Estimates for ideal, clean interfaces

Within ML-predicted r2SCAN+rVV10, a film of orthorhombic Mg2SiO4(100) on trigonal Sm2O2S(01-11) is found to have a W_sep of 1.02 J m⁻².
P6/mmm NbB2(0001) on Pa-3 PdSb2(111) was studied in ML-predicted r2SCAN+rVV10, where its W_sep equals 3.26 J m⁻².
Within ML-predicted r2SCAN+rVV10, I4/mcm Cr5B3(101) on Pm-3m NdHg(100) is found to have a W_sep of 3.73 J m⁻².
Within ML-predicted r2SCAN+rVV10, a film of tetragonal Ta2Ni(211) on tetragonal Ni3P(100) is found to have a W_sep of 4.91 J m⁻².